Machine-learning estimates, not calculations

estimated HSE06 run on quartz-type GeO2, I-on-O substitution as a nearest neighbour of Lu at a site normally held by Ge finished: binding energy for I_O(+1) + Lu_Ge(+1) → I_O–Lu_Ge(+2) = 1.95 eV
surrogate HSE06 run on monoclinic ZrO2, nearest-neighbor pair of an extra, interstitial Zr atom and substitutional Nb on the Zr sublattice finished: charge-conserving binding energy for Nb_Zr(0) + Zr_i(+2) → Nb_Zr–Zr_i(+2) = 0.72 eV